At the ML-r2SCAN+rVV10 with HSE06 band edges level, the ScGe (111)/t-HfO₂ (001) contact (remark: this method failed a lab check) shows an electron Schottky barrier of 1.52 eV. At the ML-r2SCAN+rVV10 with HSE06 band edges level, the NiSi (011)/zinc-blende BN (110) contact (remark: this method failed a lab check) shows an electron Schottky barrier of 2.74 eV. At the ML-r2SCAN+rVV10 with HSE06 band edges level, the Ti₃Al (0001)/Cu₂GeS₃ (010) contact (remark: this method failed a lab check) shows an electron Schottky barrier of 0.27 eV. According to ML-r2SCAN+rVV10 with HSE06 band edges, the CoAl (100)/YScO₃ (001) contact (remark: this method failed a lab check) has an electron Schottky barrier of 2.77 eV. At the ML-r2SCAN+rVV10 with HSE06 band edges level, P63/mmc Hf(0001) on F-43m ZnS(100) (remark: this method failed a lab check) shows an electron Schottky barrier of 1.54 eV. At the ML-r2SCAN+rVV10 with HSE06 band edges level, P63/mmc Ti(0001) on R-3m NaTmS2(0001) (remark: this method failed a lab check; 4f levels left out) shows an electron Schottky barrier of 1.87 eV. At the ML-r2SCAN+rVV10 with HSE06 band edges level, the ZrPtGe (001)/Sb₂Te₃ (0001) contact (remark: this method failed a lab check) shows an electron Schottky barrier of -0.18 eV. At the ML-r2SCAN+rVV10 with HSE06 band edges level, the Ir₃Si₄ (100)/CaS (100) contact (remark: this method failed a lab check) shows an electron Schottky barrier of 0.85 eV. According to ML-r2SCAN+rVV10 with HSE06 band edges, the Co₂FeAl (100)/La₂TiO₅ (010) contact (remark: this method failed a lab check) has an electron Schottky barrier of 1.28 eV. At the ML-r2SCAN+rVV10 with HSE06 band edges level, the Ir (100)/ScN (100) contact (remark: this method failed a lab check) shows an electron Schottky barrier of 0.19 eV. According to ML-r2SCAN+rVV10 with HSE06 band edges, the Ir (111)/HoNiSb (110) contact (remark: this method failed a lab check; 4f levels left out) has an electron Schottky barrier of 0.14 eV. According to ML-r2SCAN+rVV10 with HSE06 band edges, the Cu (100)/Cu₂ZnSiTe₄ (001) contact (remark: this method failed a lab check) has an electron Schottky barrier of 0.38 eV. According to ML-r2SCAN+rVV10 with HSE06 band edges, the Ca (100)/YCrO₃ (100) contact (remark: this method failed a lab check) has an electron Schottky barrier of 1.42 eV. According to ML-r2SCAN+rVV10 with HSE06 band edges, Fm-3m Au(100) on Pmn21 Cu2HgSiS4(010) (remark: this method failed a lab check) has an electron Schottky barrier of 0.55 eV. At the ML-r2SCAN+rVV10 with HSE06 band edges level, the Ni₃Ge (111)/InGaP₂ (001) [zincblende (100)] contact (remark: this method failed a lab check) shows an electron Schottky barrier of 0.95 eV. According to ML-r2SCAN+rVV10 with HSE06 band edges, Pm-3m HoTl(100) on P-6m2 InSe(0001) (remark: this method failed a lab check; 4f levels left out) has an electron Schottky barrier of 0.77 eV. According to ML-r2SCAN+rVV10 with HSE06 band edges, Pnma PtSi(011) on P2/c ScTaO4(110), fit 2 (remark: this method failed a lab check) has an electron Schottky barrier of 1.37 eV. According to ML-r2SCAN+rVV10 with HSE06 band edges, the Ir (111)/ScAlN₂ (100) [wurtzite (11-20)] contact (remark: this method failed a lab check) has an electron Schottky barrier of 2.37 eV. According to ML-r2SCAN+rVV10 with HSE06 band edges, the Hf (0001)/hexagonal BN (0001) contact, lattice match 2 (remark: this method failed a lab check) has an electron Schottky barrier of 2.11 eV. According to ML-r2SCAN+rVV10 with HSE06 band edges, the Ac (100)/hexagonal CdS (10-10) contact (remark: this method failed a lab check) has an electron Schottky barrier of -0.04 eV. According to ML-r2SCAN+rVV10 with HSE06 band edges, I4/mmm WSi2(110) on C2/m Al2O3(100) (remark: this method failed a lab check) has an electron Schottky barrier of 2.41 eV. According to ML-r2SCAN+rVV10 with HSE06 band edges, Fm-3m Cu(111) on F-43m YNiSb(110) (remark: this method failed a lab check) has an electron Schottky barrier of 0.16 eV. At the ML-r2SCAN+rVV10 with HSE06 band edges level, I4/mmm NbGa3(101) on R-3c LaAlO3(10-14) (remark: this method failed a lab check) shows an electron Schottky barrier of 1.25 eV. At the ML-r2SCAN+rVV10 with HSE06 band edges level, the Zr (10-10)/PbI₂ (0001) contact (remark: this method failed a lab check) shows an electron Schottky barrier of 0.48 eV.